Estimates, from a fitted model

Columns: ML-estimated ΔH_f [eV per atom]; ML-estimated bulk modulus [GPa]; ML-estimated point of fusion [K]; ML-estimated highest phonon frequency [cm⁻¹]
MnAl₃Co₂Pd₆: -0.58 162 1450 294
Cu₃BiSe₃: -0.25 39.0 929 216
MoAl2: -0.29 157 1892 412
FeRe₆O₁₃: -1.59 241 1714 802
Hf₃Mg₆N₈: -1.47 159 2350 677
La₄In₃: -0.55 47.7 1289 146
Sc₃GaN: -1.24 122 2114 509
BiSe0.12S0.88Cl: -0.70 31.3 797 311
CaPd₃: -0.54 122 1591 218
GdCo0.96Ti0.04O2.968: -2.63 180 2015 670
Ni₁₅As₄: -0.22 176 1278 307
Li₃TlF₆ (space group I4/mmm): -2.65 50 871 553
SnPd₄: -0.43 164 1529 197
F₆K₂Zn (space group Fm3̄m): -2.32 29.8 704 483
AuPRb₂: -0.50 22.0 960 302
Co₂Sn₃: -0.10 114 1144 258
Ca2Ta2S7: -1.54 54 1395 425
Ba3SrIrF12: -3.49 50 1166 574
IrGeO: -0.91 215 1581 581
CdAsO₅H₃: -1.30 46.5 808 2545
RbCaSb (space group Pnma): -0.92 21.9 1272 196
ZrOs5: -0.16 320 2864 242
Ba3Sn2Se2S5: -1.52 33.9 1268 368
Ru₀.₁₃₄Rh₀.₅₃₆Se₂: -0.43 89 1186 282